# ML estimates for materials that may not exist

Mg2NiSn3O8 (space group R-3m) by ML-r²SCAN => lead of parallel spins over the best other order -3 meV per magnetic atom
ScMo2N5 (space group Cc) by ML-r²SCAN => lead of parallel spins over the best other order -6 meV per magnetic atom
G-phase Hf$_6$Co$_{16}$Si$_7$ by ML-r²SCAN => lead of parallel spins over the best other order -20 meV per magnetic atom
Na$_2$MnN$_2$ (space group Ibam) by ML-GGA-PBEsol => lead of parallel spins over the best other order -14 meV per magnetic atom
CoNiCeSi (space group F$\bar{4}$3m) by ML-BEEF-vdW => lead of parallel spins over the best other order 4 meV per magnetic atom
SRh$_2$Ni (space group P4/mmm) by ML-r²SCAN => lead of parallel spins over the best other order -3 meV per magnetic atom
In$_3$MoO$_6$ (space group P1) by ML-r²SCAN => lead of parallel spins over the best other order -12 meV per magnetic atom
Mn2SbSe4 (space group Pnma) by ML-r2SCAN+rVV10 => lead of parallel spins over the best other order -36 meV per magnetic atom
Zr$_2$MgMnO$_6$ (space group R$\bar{3}$) by ML-r2SCAN+U => lead of parallel spins over the best other order -4 meV per magnetic atom
Sr2Bi4Al5OsO18 (space group P-3) by ML-HSE => lead of parallel spins over the best other order -15 meV per magnetic atom
Co2VO4 (space group Cmce) by ML-r2SCAN+U => lead of parallel spins over the best other order -25 meV per magnetic atom
Fe5Al2S (space group I4/mcm) by ML-r²SCAN => lead of parallel spins over the best other order 8 meV per magnetic atom